Estimated by a model fitted to DFT

1. 4H-carborundum, aluminum-potassium pair (Al_Si–K_C): ML-predicted DFT-HSE06 (remark: shallow levels aren't counted) trap level Et − Ev (2+/+) 1.07 eV
2. hafnium(IV) oxide (HfO₂) [Pca2₁], fluorine-nitrogen pair (Fᵢ–Nᵢ): surrogate DFT-HSE06 (remark: shallow levels aren't counted) trap level Et − Ev (+/0) 2.14 eV
3. β-gallium sesquioxide [C2/m], tin-lithium pair (Sn_Ga–Liᵢ): estimated DFT-HSE06 (remark: shallow levels aren't counted) trap level Et − Ev (2+/0) 4.13 eV
4. α-quartz silicon(IV) oxide [P3₂21], silver-bromine pair (Ag_Si–Br_O): estimated DFT-HSE06 (remark: shallow levels aren't counted) trap level Et − Ev (0/−) 2.92 eV
5. ordered Hf₀.₅Zr₀.₅O₂ [Pc], titanium-zinc pair (Ti_Hf–Zn_Hf), compositionally ordered alloy: ML-DFT-HSE06 pair binding energy (energy released on pairing) for (Ti_Hf-Zn_Hf)•• formed from Ti_Hf• + Zn_Hf• 0.33 eV
6. m-zirconium(IV) oxide, carbon-nitrogen pair (Cᵢ–Nᵢ): surrogate DFT-HSE06 (remark: shallow levels aren't counted) trap level Et − Ev (+/0) 3.15 eV
7. theta-aluminum(III) oxide, sulfur-fluorine pair (S_O–Fᵢ): surrogate DFT-HSE06 (remark: shallow levels aren't counted) trap level Et − Ev (+/−) 2.58 eV
8. diamond-cubic carbon, zirconium diffusing interstitially, +2 charge state: estimated DFT-r2SCAN migration barrier 2.91 eV